TaO2 (110) on a cubic C (100) substrate, coincidence cell 2 by ML-r2SCAN+rVV10 (remark: this method failed a lab check) → work of separation 2.9 J/m²